Surrogate-model predictions

According to surrogate r2SCAN+rVV10, Ama2 Sr2SnS4(100) on Fd-3m Ca2Nb2O7(110) has an ideal work of separation (W_sep) of 0.83 J m⁻².
According to surrogate r2SCAN+rVV10, a film of hexagonal Tc(10-10) on monoclinic BiVO4(11-1) (remark: this method failed a lab check: work of separation) has an ideal work of separation (W_sep) of 1.54 J m⁻².
According to surrogate r2SCAN+rVV10, P63/mmc Be(0001) on P4mm BaTiO3(110) (remark: this method failed a lab check: work of separation) has an ideal work of separation (W_sep) of 1.67 J m⁻².
At the surrogate r2SCAN+rVV10 level, Cmcm CaTi2O4(010) on P4/mbm Hf3Ge2(111) shows an ideal work of separation (W_sep) of 2.31 J m⁻².
According to surrogate r2SCAN+rVV10, a film of tetragonal AlGaAs2(112) [zincblende (110)] on orthorhombic LaScO3(001) has an ideal work of separation (W_sep) of 1.69 J m⁻².
According to surrogate r2SCAN+rVV10, a film of monoclinic PbTi3O7(001) on hexagonal CuScO2(10-10) has an ideal work of separation (W_sep) of 0.96 J m⁻².
According to surrogate r2SCAN+rVV10, the Al(001)/rock salt-structured TaN(001) interface (remark: this method has passed no lab check, and failed one on pairs that react) has a separation work of 2.13 J m⁻².
According to surrogate r2SCAN+rVV10, a film of tetragonal Ta5Ge3(110) on SiO2(001) [P41212] (remark: this method failed a lab check: work of separation) has an ideal work of separation (W_sep) of 2.64 J m⁻².
According to surrogate r2SCAN+rVV10, P63/mmc Pt2B(0001) on P63/mmc La(0001) has an ideal work of separation (W_sep) of 3.61 J m⁻².
According to surrogate r2SCAN+rVV10, a film of hexagonal Nb2GaC(0001) on cubic Ba3SnO(100) has an ideal work of separation (W_sep) of 2.11 J m⁻².
At the surrogate r2SCAN+rVV10 level, Fm-3m CoSi2(111) on Fm-3m LaSb(100) shows an ideal work of separation (W_sep) of 1.65 J m⁻².
At the surrogate r2SCAN+rVV10 level, a film of full-Heusler Co2MnGe(100) on cubic CdS(110) (remark: this method failed a lab check: work of separation) shows an ideal work of separation (W_sep) of 1.84 J m⁻².
According to surrogate r2SCAN+rVV10, a film of cubic MgRh2O4(110) on monoclinic SrBiO3(10-1) has an ideal work of separation (W_sep) of 2.61 J m⁻².
According to surrogate r2SCAN+rVV10, a film of tetragonal TiAl3(001) on cubic LaRu2(100) has an ideal work of separation (W_sep) of 3.94 J m⁻².
At the surrogate r2SCAN+rVV10 level, a film of γ-Ni(110) on Chevrel-phase Mo3Te4(10-11) shows an ideal work of separation (W_sep) of 1.9 J m⁻².
According to surrogate r2SCAN+rVV10, a film of rhombohedral Zr3O(0001) on cubic Pd3Sn(111) has an ideal work of separation (W_sep) of 3.97 J m⁻².
At the surrogate r2SCAN+rVV10 level, Cmce Ga(001) on C2/c LaNbO4(010) (remark: this method failed a lab check: work of separation) shows an ideal work of separation (W_sep) of 0.48 J m⁻².
At the surrogate r2SCAN+rVV10 level, a film of orthorhombic CrB(111) on rhombohedral CuAlO2(01-12) (remark: this method failed a lab check: work of separation) shows an ideal work of separation (W_sep) of 1.51 J m⁻².
At the surrogate r2SCAN+rVV10 level, Fm-3m Co2MnSn(110) on P-4m2 HgCdTe2(100) [zincblende (110)] (remark: this method failed a lab check: work of separation) shows an ideal work of separation (W_sep) of 1.25 J m⁻².
According to surrogate r2SCAN+rVV10, a film of hexagonal MoN(11-20) on rhombohedral Ge4As2Te7(0001) (remark: this method failed a lab check: work of separation) has an ideal work of separation (W_sep) of 1.53 J m⁻².
According to surrogate r2SCAN+rVV10, a film of orthorhombic ZrPtGe(001) on tetragonal SmSF(001) (remark: this method failed a lab check: work of separation) has an ideal work of separation (W_sep) of 1.41 J m⁻².
According to surrogate r2SCAN+rVV10, a film of hexagonal AlB2(0001) on hexagonal WSe2(0001) (remark: this method failed a lab check: work of separation) has an ideal work of separation (W_sep) of 0.33 J m⁻².
At the surrogate r2SCAN+rVV10 level, R-3m Bi(0001) on P63/mmc Ta3AlC2(0001) shows an ideal work of separation (W_sep) of 1.43 J m⁻².
At the surrogate r2SCAN+rVV10 level, a film of face-centered cubic Au(110) on orthorhombic CaTi2O4(001) shows an ideal work of separation (W_sep) of 2.01 J m⁻².